Surrogate-model predictions for materials that may not exist (not calculations).

Formula, Method, Remark, n-type Schottky barrier [eV]
MgAu/BAs(001) Schottky contact, ML-r2SCAN with HSE06 band edges, this method failed a lab check, 1.38
RuGa on AlP(001), ML-r2SCAN with HSE06 band edges, this method failed a lab check, 0.81
VN/O-terminated diamond(001) Schottky contact, ML-r2SCAN with HSE06 band edges, this method failed a lab check, 3.38
TiC/O-terminated diamond(110) Schottky contact, ML-r2SCAN with HSE06 band edges, this method failed a lab check, 3.67
V3Sb/4H-SiC(000-1) Schottky contact, ML-r2SCAN with HSE06 band edges, this method failed a lab check, 1.41
MoP/AlGaN2(0001) Schottky contact, ML-r2SCAN with HSE06 band edges, this method failed a lab check, 1.82
ZrMo2/Si(110) Schottky contact, ML-r2SCAN with HSE06 band edges, this method failed a lab check, 0.35
"AuAl2 on Si(001), with segregated F", ML-r2SCAN with HSE06 band edges, this method failed a lab check, 0.63
Sc3RuC4 on 3C-SiC(110), ML-r2SCAN with HSE06 band edges, this method failed a lab check, 0.46
PtIn2 on β-Ga2O3(001), ML-r2SCAN with HSE06 band edges, this method failed a lab check, 0.98
Y5Si3/AlGaN2(10-10) Schottky contact, ML-r2SCAN with HSE06 band edges, this method failed a lab check, 1.68
Sc5Sn3/6H-SiC(000-1) Schottky contact, ML-r2SCAN with HSE06 band edges, this method failed a lab check, 0.80
YRh/α-Ga2O3(0001) Schottky contact, ML-r2SCAN with HSE06 band edges, this method failed a lab check, 0.17
NiB on CdSe(0001), ML-r2SCAN with HSE06 band edges, this method failed a lab check, -0.11
PtSn2/Si(001) Schottky contact, ML-r2SCAN with HSE06 band edges, this method failed a lab check, 0.69
ScNi2Ga/InGaAs2(001) Schottky contact, ML-r2SCAN with HSE06 band edges, this method failed a lab check, -0.34
AuSn/ZnTe(001) Schottky contact, ML-r2SCAN with HSE06 band edges, this method failed a lab check, 1.20
TiZn3/BAs(110) Schottky contact, ML-r2SCAN with HSE06 band edges, this method failed a lab check, 1.39
HfZn2/AlGaN2(10-10) Schottky contact, ML-r2SCAN with HSE06 band edges, this method failed a lab check, 1.36
ScB12/AlN(0001) Schottky contact, ML-r2SCAN with HSE06 band edges, this method failed a lab check, 2.87
Ca5Sb3 on AlGaN2(10-10), ML-r2SCAN with HSE06 band edges, this method failed a lab check, 1.65
Nb3Ge on AlGaN2(10-10), ML-r2SCAN with HSE06 band edges, this method failed a lab check, 1.78
ZrRh3/H-terminated diamond(001) Schottky contact, ML-r2SCAN with HSE06 band edges, this method failed a lab check, 4.33
Ca2In on ZnO(10-10), ML-r2SCAN with HSE06 band edges, this method failed a lab check, -0.13
VPt/α-Ga2O3(0001) Schottky contact, ML-r2SCAN with HSE06 band edges, this method failed a lab check, 0.58
Rh2Sn/Ge(110) Schottky contact, ML-r2SCAN with HSE06 band edges, this method failed a lab check, 0.61
ZrW2/BeTe(001) Schottky contact, ML-r2SCAN with HSE06 band edges, this method failed a lab check, 1.72
VPd3 on ZnO(0001), ML-r2SCAN with HSE06 band edges, this method failed a lab check, -0.58
SrVO3/AlN(0001) Schottky contact, ML-r2SCAN with HSE06 band edges, this method failed a lab check, 2.90
Ir2Si/β-Ga2O3(001) Schottky contact, ML-r2SCAN with HSE06 band edges, this method failed a lab check, 0.51
WIr/InAlP2(001) Schottky contact, ML-r2SCAN with HSE06 band edges, this method failed a lab check, 1.10
Nb3Pb/4H-SiC(0001) Schottky contact, ML-r2SCAN with HSE06 band edges, this method failed a lab check, 0.95